About these data: all values are estimated by a machine-learned model of the named method and are neither calculated nor measured. Some random noise has been added.

Note that the estimated r2SCAN+rVV10 relaxed interfacial work of separation for the W(110)/rock salt-type NaF(001) junction incorporating O at a coverage of 0.58 ML (remark: this method failed a lab check: a work of adhesion's change between two substrates) is about 0.52 J/m².
Note that the estimated r2SCAN+rVV10 interfacial work of separation (both surfaces relaxed, impurity retained by the one that binds it more strongly) for the Mg(0001)/Mo2C(111) (ζ-Fe2N structure) junction incorporating C at a coverage of 1/2 ML (remark: this method has passed no lab check, and failed one on pairs that react) is 3.30 J/m².
System: Rh(111) on Ta-ended tungsten carbide-type TaN(0001) with 3.8 atoms/nm² of P between them (remark: not checked against measurements); functional: estimated r2SCAN; relaxed work of separation: 4.86 J/m².
Estimated relaxed separation energy per unit area for the interface between AgMg(110) and W2B(101) (CuAl2 structure) containing an amount of B equivalent to 0.94 ML (remark: this method has passed no lab check, and failed one on pairs that react) (estimated r2SCAN+rVV10): about 2.4 J/m2.
Modelling Ag(111) on CaMoO4(112) (scheelite structure) with B at an areal density of 13.1 nm^-2 between them (remark: not checked against measurements) with estimated r2SCAN, one finds that the relaxed work of separation (cost per unit area of detaching the film, with the impurity on the more favourable face) is 0.80 J/m2.
With the estimated r2SCAN functional, the relaxed adhesion energy (work per area to split the interface, minimized over which surface keeps the impurity) for zircon-type HfSiO4(100) coated with Pt(001), with O at a dose of 4.3e14 cm^-2 at the boundary (remark: not checked against measurements) works out to 0.9 J/m².
For reference, the estimated r2SCAN+rVV10 work of separation (relaxed separated slabs minus the joined interface, per unit area, with the impurity on its preferred side) for a film of RuAl(110) on WC-ended W2C(110) (ζ-Fe2N structure) with F at an areal density of 2.5 nm^-2 at the interface (remark: this method has passed no lab check, and failed one on pairs that react) is 3.3 J/m².
In this work, the impurity-modified work of separation for the Au(111)/Nb-ended NbB2(0001) (aluminium diboride structure) interface with F at 13.0 atoms per nm² (remark: this method has passed no lab check, and failed one on pairs that react) at the estimated r2SCAN+rVV10 level is 0.31 J/m².
Estimated r2SCAN predicts the work of separation (relaxed separated slabs minus the joined interface, per unit area, with the impurity on its preferred side) for the Ba(110)-on-CuAl2-type Ta2Si(112) interface carrying O at 0.56 monolayer coverage (remark: not checked against measurements) to be about 1.79 J/m2.
The estimated r2SCAN+rVV10 result for the relaxed work of separation (impurity left on the energetically preferred surface) of the Pb(001)/TaN-ended TaN(11-21) (ε-TaN structure) interface with Si at 3/4 monolayer coverage (remark: this method has passed no lab check, and failed one on pairs that react) is about 1.5 J/m2.
This section concerns TiAl(101) on Al-ended Ti2AlN(0001) (211 MAX structure) with Cl impurities at 1.1e15 cm⁻² where the two meet (remark: not checked against measurements), whose relaxed separation work (lower of the values for leaving the impurity on the film or on the substrate) in estimated r2SCAN is 0.42 J/m².
